Surrogate-model predictions

Pd (110) [Fm-3m] on top of NiB (111) [Cmcm] by ML-estimated r2SCAN+rVV10 → interfacial work of separation 3.71 J/m^2